Estimated by a model fitted to DFT

When LuS (100) [Fm-3m] covered by ScGe2 (010) [Cmcm] is calculated with surrogate r²SCAN+rVV10, the W_sep is 2.7 J/m².
When Pm-3m TbHg(111) on Im-3m Ta(110) is calculated with surrogate r²SCAN+rVV10, the W_sep is 3 J/m².
When Ca2Si (001) [Pnma] covered by ZrSi2 (010) [Cmcm] is calculated with surrogate r²SCAN+rVV10 (remark: this method failed a lab check: work of separation), the W_sep is 1.7 J/m².
When InTe (111) [Fm-3m] covered by W (111) [Im-3m] is calculated with surrogate r²SCAN+rVV10, the W_sep is 2.7 J/m².
We ran surrogate r²SCAN+rVV10 on WO3 (001) [P4/nmm] covered by AlGa3N4 (010) [Cm] [wurtzite (11-20)] and found that its W_sep is 0.9 J/m².
We ran surrogate r²SCAN+rVV10 on MgH2 (110) [P42/mnm] covered by WB (001) [I41/amd] (remark: this method failed a lab check: work of separation) and found that its W_sep is 1.9 J/m².
We ran surrogate r²SCAN+rVV10 on IrO2 (100) [P42/mnm] covered by Ni5Ge3 (100) [C2] and found that its W_sep is 2.8 J/m².
When ZnSb2O6 (100) [P42/mnm] covered by HfN (100) [Fm-3m] is calculated with surrogate r²SCAN+rVV10 (remark: this method failed a lab check: work of separation), the W_sep is 3.6 J/m².
We ran surrogate r²SCAN+rVV10 on La(111) on B-ended ScB2(11−21) (aluminium diboride structure) (remark: this method has passed no lab check, and failed one on pairs that react) and found that its W_sep is 3.6 J/m².
We ran surrogate r²SCAN+rVV10 on ZrGe (001) [Pnma] covered by MnPt (110) [P4/mmm] and found that its W_sep is 3.3 J/m².
When AgScO2 (01-12) [R-3m] covered by MgAg (100) [Pm-3m] is calculated with surrogate r²SCAN+rVV10 (remark: this method failed a lab check: work of separation), the W_sep is 1.7 J/m².
When Sc5Si3 (10-10) [P63/mcm] covered by TiGe2 (111) [Fddd] is calculated with surrogate r²SCAN+rVV10, the W_sep is 2.6 J/m².
We ran surrogate r²SCAN+rVV10 on P63/mcm Zr5Si3(0001) on P41212 TeO2(100) (remark: this method failed a lab check: work of separation) and found that its W_sep is 4.1 J/m².
We ran surrogate r²SCAN+rVV10 on I41/amd WB(001) on Cmcm Pd3S(001) and found that its W_sep is 2.8 J/m².
We ran surrogate r²SCAN+rVV10 on Sr2Sn (100) [Pnma] covered by La2Pd2O5 (100) [P42/m] and found that its W_sep is 1.2 J/m².
We ran surrogate r²SCAN+rVV10 on SmRh (100) [Pm-3m] covered by ZrSiSe (001) [P4/nmm] and found that its W_sep is 2.1 J/m².
When ZrTe (10-10) [P-6m2] covered by NiSi2 (110) [Fm-3m] is calculated with surrogate r²SCAN+rVV10, the W_sep is 0.5 J/m².
We ran surrogate r²SCAN+rVV10 on VNi3 (001) [I4/mmm] covered by CuAl2 (110) [I4/mcm] and found that its W_sep is 4.3 J/m².
We ran surrogate r²SCAN+rVV10 on C2/m Sr2Ru3O10(10-1) on I-42d CuGaS2(101) (remark: this method failed a lab check: work of separation) and found that its W_sep is 0.9 J/m².
We ran surrogate r²SCAN+rVV10 on P4/nmm Ta2Se(001) on F-43m AlP(100) (remark: this method failed a lab check: work of separation) and found that its W_sep is 0.4 J/m².
We ran surrogate r²SCAN+rVV10 on I-42m V3S(101) on F-43m BeS(110) (remark: this method failed a lab check: work of separation) and found that its W_sep is 1.4 J/m².
When P4/nmm CaHI(001) on F-43m InSb(100) is calculated with surrogate r²SCAN+rVV10, the W_sep is 0.2 J/m².
When CaF2 (110) [Fm-3m] covered by LuRh2 (110) [Fd-3m] is calculated with surrogate r²SCAN+rVV10 (remark: this method failed a lab check: work of separation), the W_sep is 1.1 J/m².
When Ti8C5 (01-12) [R-3m] covered by TiIr3 (100) [Pm-3m] is calculated with surrogate r²SCAN+rVV10, the W_sep is 4.8 J/m².